Approximate values: calculated results with some random noise added.

For a MoxW1−xSe2 (x = 0.25)/ZrS2 heterobilayer (remark: this method failed a lab check: barrier for holes), approximate r²SCAN+rVV10 with HSE06 band edges gives the hole barrier from the lower sheet into the upper as about -1.73 eV.
Entry for a NiSb2(010)/Gd3NbO7(100) stack (remark: this method failed a lab check: a barrier's change between two metals on one substrate; 4f levels left out): approximate r²SCAN+rVV10 with HSE06 band edges electron barrier = 1.7 eV.
Approximate r²SCAN+rVV10 predicts the unrelaxed work of separation for a Ta2Se contact to ML SnS to be about 0.20 J/m².
In approximate HSE06 hybrid DFT, the binding energy (positive if they attract) (between neutral defects) associated with a Se–C defect pair (Se_P–C_P) in zinc-blende InP is about 1.31 eV.
Note on Hf-vacancy-assisted migration of Hf-site La in polar orthorhombic HfO2 (Pca21, charge state -5) (remark: The r2SCAN search in 96 sites also met a path whose top is at only about 2.7 eV): top of the highest hop in which the guest moves with approximate r2SCAN meta-GGA is about 2.71 eV.
Approximate HSE06 hybrid DFT puts the binding energy (positive if they attract) (Fermi level at mid-gap) for As on Si's site next to As on Si's site in 4H-SiC (P63mc) at about -0.54 eV.
Here the top of the highest hop in which the guest moves for Ti-vacancy-assisted migration of Ti-site Re in rock-salt TiC (Fm-3m) (remark: The search reached its limit of time before it had tried every likely hop, so a lower path is likelier than usual; The C atoms round a vacancy of Ti can bond to each other in many ways, of which a search meets only some) is given by approximate r2SCAN meta-GGA as 4.58 eV.
